Approximate values from a learned model (not simulated directly)

| Crystal | Symmetry | Case | Functional | Remark | Result |
|---|---|---|---|---|---|
| ScRh on AlGaSb$_{2}$(110) | - | - | ML-r²SCAN | - | interface energy 0.37 J/m2 |
| ZnRh3Ge2 | P6/mmm | (20-21) surface | ML-r²SCAN | - | work function 4.68 eV |
| CaY$_{2}$O$_{4}$ | Fd-3m | - | ML-r²SCAN+rVV10 | - | formation energy from the elements -3.69 eV per atom |
| DyVO$_{4}$(11-1) | P2/c | from the bulk band edges | ML-HSE06 | 4f levels left out | E$_{vac}$ − E$_{VBM}$ 8.27 eV |
| CeCa$_{3}$Ba$_{8}$F$_{32}$ | C2, no. 5 | - | ML-r²SCAN | - | electronic dielectric constant 3.01 |
| La$_{3}$RhGe$_{2}$ | Pnma | - | ML-r²SCAN | - | plasma frequency 0.94 eV |
| Co$_{17}$Te$_{83}$ glass | - | - | ML-r²SCAN+rVV10 | a learned potential made the glass | formation energy per atom (E$_{form}$) 0.02 eV per atom |
| LiCrSe$_{2}$ | P-3m1 | Li_Cr–Cr_Li double antisite, charge: 0 | ML-r²SCAN | - | close anti-site pair energy 1.42 eV |
| Rb$_{2}$AuBi | Cmcm | - | ML-r²SCAN and r²SCAN+rVV10 | - | static dielectric constant ε$_{0}$ 11.9 |
| A15 W | - | dilute Au dopant | ML-r²SCAN | - | ΔH$_{sol}$ (elemental solute reference) 1.41 eV |
| F-43m CdTe(100) on Pnma SrZrO3(010) | - | - | ML-r²SCAN+rVV10 | this method failed a lab check | ideal work of separation (W$_{sep}$) 0.71 J/m2 |
| Mg3AlBO6 | P-1 | - | ML-r²SCAN | - | predicted E$_{gap}$ 5.55 eV |
| β-Al$_{0.75}$In$_{0.5}$Ga$_{0.75}$O$_{3}$/β-Ga$_{1.75}$Al$_{0.25}$O$_{3}$ heterostructure on β-Al$_{1.25}$In$_{0.25}$Ga$_{0.5}$O$_{3}$(001) | - | - | an ML model of a dielectric-dependent hybrid + spin-orbit coupling | this method failed a lab check | valence band offset of β-Al$_{0.75}$In$_{0.5}$Ga$_{0.75}$O$_{3}$ with respect to β-Al$_{0.25}$Ga$_{1.75}$O$_{3}$ 0.16 eV |
| NiAs$_{3}$O$_{8}$ | P2$_{1}$/m | - | ML-r²SCAN+U | - | formation energy from the elements -1.29 eV per atom |
| WMn$_{2}$Zn$_{5}$ | Cmmm | neutral vacant Mn site, at the Mn-rich extreme | ML-r²SCAN | - | E$_{form}$ 1.07 eV |
| BiAuTe | P3m1 | - | ML-r²SCAN+rVV10 | - | formation energy from the elements -0.07 eV per atom |
| Zn$_{3}$BN$_{3}$ | R-3 | - | ML-r²SCAN | - | shear elastic modulus 44.3 GPa |
| Sc$_{6}$RuCo | I4/mmm | - | ML-r²SCAN | - | plasma frequency 2.36 eV |
| Al$_{2}$Ge(10-10) | P6/m | - | ML-r²SCAN | - | work function 4.26 eV |
| Si$_{0.61}$Y$_{0.39}$O$_{0.94}$N$_{0.576}$ glass | - | - | ML-r²SCAN with HSE06's shift | a learned potential made the glass; this method failed a lab check | predicted Tauc band gap 4.66 eV |
| amorphous SiO$_{2}$/HfO$_{2}$ interface modified by an oxide layer of 75 at.% Ge and 25 at.% Dy on a cation basis | - | - | ML-r²SCAN | a learned potential made the glass; this method failed a lab check; the HfO2 is largely crystalline | threshold voltage shift ΔV$_{th}$ -0.130 V |
| Eu$_{2}$Mn$_{2}$O$_{3}$Se$_{2}$ | I4/mmm | - | ML-HSE06 | - | predicted E$_{gap}$ 0.00 eV |
| Sr2Ir2CuSi3 | Amm2 | - | ML-r²SCAN | - | bulk elastic modulus 99 GPa |
| LaPdP$_{2}$(001) | Cmcm | - | ML-r²SCAN | - | work function 3.83 eV |